Machine-learning estimates, not calculations

[ML-predicted r²SCAN+rVV10] monoclinic molybdenum ditelluride (001) on hexagonal hafnium(10-10): work of separation = 1.7 J/m²
[ML-predicted r²SCAN+rVV10] hexagonal Pt2B(0001) on cubic ErMg(111): work of separation = 3.9 J/m²
[ML-predicted r²SCAN+rVV10] monoclinic lithium orthotantalate (001) on orthorhombic Sr3As4(110): work of separation = 0.7 J/m²
[ML-predicted r²SCAN+rVV10] P4/mbm Ta3B2(110) on Fm-3m Rh2P(110): work of separation = 4.4 J/m²
[ML-predicted r²SCAN+rVV10] Im-3m Ir3Ge7(110) on R-3m KSmS2(10-14) (remark: this method failed a lab check: work of separation): work of separation = 0.9 J/m²
[ML-predicted r²SCAN+rVV10] cubic ScPdSb(110) on cubic ScNiSb(110): work of separation = 3.3 J/m²
[ML-predicted r²SCAN+rVV10] Fm-3m Ag(100) on P4/mbm YB4(100): work of separation = 2 J/m²
[ML-predicted r²SCAN+rVV10] hexagonal niobium diboride (10-11) on cubic lithium iodide (110) (remark: this method failed a lab check: work of separation): work of separation = 0.6 J/m²
[ML-predicted r²SCAN+rVV10] tetragonal Hf3Te2(001) on tetragonal molybdenum disilicide (101): work of separation = 0.5 J/m²
[ML-predicted r²SCAN+rVV10] rhombohedral BiAlO3(11-20) on cubic magnesium silicide (110): work of separation = 2.1 J/m²
[ML-predicted r²SCAN+rVV10] P6/mmm Li3N(10-10) on Fm-3m LaN(100): work of separation = 1.3 J/m²
[ML-predicted r²SCAN+rVV10] cubic aluminum phosphide (110) on orthorhombic gadolinium orthogallate (100): work of separation = 2.1 J/m²
[ML-predicted r²SCAN+rVV10] tetragonal tetrapalladium sulfide (110) on rhombohedral lithium cobalt oxide (0001) (remark: this method failed a lab check: work of separation): work of separation = 1.3 J/m²
[ML-predicted r²SCAN+rVV10] cubic LaCd(100) on tin selenide (010) [Cmcm] (remark: this method failed a lab check: work of separation): work of separation = 1.5 J/m²
[ML-predicted r²SCAN+rVV10] P4mm PbTiO3(100) on I4/mcm TlInTe2(110): work of separation = 0.5 J/m²
[ML-predicted r²SCAN+rVV10] Pnnm CrB4(100) on P63/mmc BaNiO3(10-10) (remark: this method failed a lab check: work of separation): work of separation = 3 J/m²
[ML-predicted r²SCAN+rVV10] Pm-3n Mo3Si(111) on Fm-3m HfO2(111) (remark: this method failed a lab check: work of separation): work of separation = 1.9 J/m²
[ML-predicted r²SCAN+rVV10] hexagonal tantalum disilicide (10-10) on cubic potassium hexachloropalladate(IV) (110) (remark: this method failed a lab check: work of separation): work of separation = 2 J/m²
[ML-predicted r²SCAN+rVV10] hexagonal niobium diboride (11-20) on orthorhombic neodymium gallate (110) (remark: this method failed a lab check: work of separation): work of separation = 1.8 J/m²
[ML-predicted r²SCAN+rVV10] Pm-3m YbHg(110) on Pn-3m Cu2O(110) (remark: this method failed a lab check: work of separation): work of separation = 2.8 J/m²
[ML-predicted r²SCAN+rVV10] tetragonal tin(100) on monoclinic Pt6Si5(001): work of separation = 2.1 J/m²
[ML-predicted r²SCAN+rVV10] P4/nmm SrTiN2(001) on I-42m Cu2WS4(001): work of separation = 0.7 J/m²
[ML-predicted r²SCAN+rVV10] orthorhombic Nb2B3(111) on cubic MgPd(111): work of separation = 2.9 J/m²
[ML-predicted r²SCAN+rVV10] cubic platinum(100) on tetragonal dimolybdenum nitride (100): work of separation = 4.3 J/m²